These calculated values have been blurred a little, so none is exact.

If approximate HSE06 is used for a gallium dopant on an aluminum site neighboring a gallium dopant on an aluminum site (Ga_Al–Ga_Al) in θ-aluminum oxide (C2/m), the resulting binding energy Eb (positive means attraction) for neutral defects is about -0.2 eV.
For B_Al or B_Ga at the AlAs/GaAs(001) interface (1.56×10¹⁴ per cm²), the segregation energy from bulk GaAs expected from approximate r2SCAN is -0.1 eV.
Estimated mean segregation energy ΔE_seg per point defect for Rh Σ11(113) with Si_Rh at the tight GB site (approximate r2SCAN (VASP, on a learned potential's structure, coarse mesh)): about 0.1 eV.
Approximate HSE06 | C substituting for Ge or Si at the Si0.5Ge0.5/Si(111) heterointerface (1.95×10¹⁴ per cm²) (remark: the alloy is an ordered stand-in) | energy of segregation from the silicon interior to the interface | about -0.14 eV
